Estimates for ideal, clean interfaces

## scheelite-type CaZnF4(001) grown on orthorhombic GeSe(001)
surrogate r2SCAN+rVV10 results
work of separation: 0.27 J/m²

## orthorhombic Y3Ge5(011) grown on antifluorite Ir2P(110)
surrogate r2SCAN+rVV10 results
work of separation: 2.91 J/m²

## loellingite FeAs2(010) grown on cubic MgSe(100)
surrogate r2SCAN+rVV10 results
work of separation: 0.4 J/m²

## 1T'-MoTe2(001) grown on hexagonal Ti2GaC(0001)
surrogate r2SCAN+rVV10 results
work of separation: 2.35 J/m²

## fcc Pd(110) grown on trigonal CaCd2As2(0001)
surrogate r2SCAN+rVV10 results
remark: this method failed a lab check: work of separation
work of separation: 2.55 J/m²

## CsCl-type ThTe(110) grown on hexagonal Sr(0001)
surrogate r2SCAN+rVV10 results
work of separation: 1.05 J/m²

## P42/mnm CrO2(101) on P63/mmc Tm(10-10)
surrogate r2SCAN+rVV10 results
work of separation: 5.05 J/m²

## orthorhombic YGe3(010) grown on palmierite-type Ba3P2O8(0001)
surrogate r2SCAN+rVV10 results
remark: this method failed a lab check: work of separation
work of separation: 0.56 J/m²

## Im-3m Cr(100) on R-3m KDyS2(0001)
surrogate r2SCAN+rVV10 results
remark: this method failed a lab check: work of separation
work of separation: 0.29 J/m²

## tetragonal Nb5Se4(110) grown on monoclinic TaAs2(10-1)
surrogate r2SCAN+rVV10 results
work of separation: 0.98 J/m²

## cubic SrPd2(111) grown on cubic ZrIr3(100)
surrogate r2SCAN+rVV10 results
work of separation: 2.92 J/m²

## Cu3Au-type PaIr3(111) grown on cubic BaF2(111)
surrogate r2SCAN+rVV10 results
remark: this method failed a lab check: work of separation
work of separation: 0.93 J/m²